Crystal  Space group  Theory  Remark  Result
aluminum in tantalum at 900 K  -  ML-r2SCAN  -  free energy of solute segregation to grain boundaries -0.62 eV
P4/nmm TaMoN(001) on P4mm BaTiO3(110)  -  ML-r²SCAN+rVV10 with HSE06 band edges  this method failed a lab check  Φ_Bn 0.03 eV
(001)-oriented AlGdSi surface  I41md, No. 109  ML-PBEsol  -  WF 3.82 eV
Pb(111) on LiTaO3(11−20) (lithium niobate structure)  -  ML-r²SCAN+rVV10 with HSE06 band edges  -  Φ_Bn 0.94 eV
C24H16Br4Cu2PdN8  P-1  ML-r²SCAN+rVV10  -  conduction-band effective mass 9.3 m0
amorphous SiO2/HfO2 stack with an oxide layer whose cations are 75% titanium and 25% cesium  -  ML-r2SCAN  a learned potential made the glass; this method failed a lab check; the HfO2 is largely crystalline  ΔVt -0.651 V
VF4 (2L)  -  ML-r²SCAN+rVV10  this method failed a lab check  work of separation 0.268 J/m^2
melt-quenched amorphous (Y2O3)0.785(Ta2O5)0.084(HfO2)0.131  -  ML-r²SCAN+rVV10  a learned potential made the glass  Young's modulus E 116 GPa
β-Al0.5In0.5GaO3/β-Al1.25In0.5Ga0.25O3 on β-Al0.75In0.5Ga0.75O3(−201)  -  an ML model of a dielectric-dependent hybrid + SOC  this method failed a lab check  E_c(β-Al1.25In0.5Ga0.25O3) - E_c(β-Al0.5In0.5GaO3) 0.49 eV
AuLa3O4  P4/mmm, No. 123  ML-r2SCAN  -  static dielectric constant κ 25.9
TiVSe4 (2L)  -  ML-r²SCAN+rVV10  this method failed a lab check  work of separation 0.349 J/m^2
(01-11)-oriented BaSi2 surface  P-3m1, No. 164  ML-RPBE  -  RPBE-calculated hydrogen adsorption energy ΔE_H* -0.28 eV
amorphous Zr94La6 oxide  -  ML-r²SCAN+rVV10  a learned potential made the glass  E_form -3.68 eV/atom
I41md NbAs (001)/Pnma Sr2Si (100) contact, coincidence cell 2  -  ML-r²SCAN+rVV10 with HSE06 band edges  this method failed a lab check  Φ_Bn 0.04 eV
LuSrLiS3  C2/m, No. 12  ML-r2SCAN  -  high-frequency dielectric constant ε_∞ 5.04
melt-quenched amorphous Ga34Al21Se45 (at.%)  -  ML-r2SCAN  a learned potential made the glass  static dielectric constant 12.1